Neural-network predictions for real and hypothetical materials (not first-principles results)

Calculations on amorphous SiSrOx (Si:Sr = 92:8) with ML-r²SCAN (remark: a learned potential made the glass) yield a predicted gap with tail states of 4.56 eV.

With ML-r2SCAN+D3, we obtain for amorphous Ge28Sb28S44 (remark: a learned potential made the glass) a predicted gap without tail states of 1.39 eV.

With ML-HSE06, we obtain for amorphous La₀.₆₆Si₀.₃₄Ox (remark: a learned potential made the glass) a predicted gap with tail states of 5.41 eV.

Calculations on amorphous Sb–S (35 at.% Sb and 65 at.% S) with ML-HSE06 (remark: a learned potential made the glass) yield a predicted gap without tail states of 2.09 eV.

Calculations on amorphous Sb72Al28 oxide with ML-r²SCAN (remark: a learned potential made the glass) yield a predicted gap with tail states of 2.56 eV.

Calculations on amorphous Si54Al28Ta14Sc4 oxide with ML-r²SCAN (remark: a learned potential made the glass) yield a predicted gap with tail states of 3.94 eV.

Calculations on amorphous As27Ge11Si18S36Se8 with ML-HSE06 (remark: a learned potential made the glass) yield a predicted gap without tail states of 2.40 eV.

With ML-r²SCAN, we obtain for amorphous Si₀.₅₉Sr₀.₃₃Ti₀.₀₈Ox (remark: a learned potential made the glass) a predicted gap with tail states of 3.43 eV.